| Crystal | Symmetry | System | Theory | Remark | Result |
|---|---|---|---|---|---|
| Sc₃AlVS₇ | P6₃, #173 | - | ML-HSE06 hybrid DFT | - | high-frequency dielectric constant 6.80 |
| largely disordered MoCu on amorphous Al₂O₃, with 7 O/nm² at the interface | - | - | ML-r2SCAN meta-GGA | a learned potential made the glass | work of separation with slabs frozen at the interface geometry 2.11 J m⁻² |
| Sr8Ca18MgO27 | P63mc | - | ML-HSE06 hybrid DFT | - | estimated E_gap 5.16 eV |
| glassy Si₀.₅₉Y₀.₂₅Al₀.₁₆O₁.₃₁N₀.₃₃ | - | - | an ML model of a learned potential | - | density 3.31 g cm⁻³ |
| Mg₃HfZr₁₂ | P4/mmm, #123 | - | ML-r2SCAN meta-GGA | - | bulk modulus B_0 84 GPa |
| InAl7As8 | F-43m | neutral Al vacancy, Al-rich | ML-r2SCAN meta-GGA | - | defect formation enthalpy ΔH_f 4.55 eV |
| Sc₂Pt–AlAs(110) interface | - | - | ML-r2SCAN meta-GGA | - | interfacial energy per unit area (γ_int) -0.02 J m⁻² |
| Hf | P6₃/mmc, #194 | isolated Pt solute atom | ML-r2SCAN meta-GGA | - | solution energy referenced to the solute's elemental chemical potential -0.97 eV |
| Ba3Ac2Ge2Au4 | R3m | - | ML-r2SCAN+rVV10 | - | heat of formation -0.78 eV per atom |
| Mg₂Zn₃Hg₃Te₈ | I-42m, #121 | at 300 K | ML-r2SCAN meta-GGA | - | lattice thermal conductivity κ_l in the absence of isotopic disorder 1.11 W m⁻¹ K⁻¹ |
| LuV₆In₆ | Immm, #71 | - | ML-r2SCAN meta-GGA | - | bulk modulus B_0 88 GPa |
| SrLaGeF | P3m1, #156 | temperature: 300 | ML-r2SCAN meta-GGA | - | average lattice thermal conductivity κ_L at 300 K without isotope scattering (Boltzmann transport equation, r2SCAN) 2.52 W m⁻¹ K⁻¹ |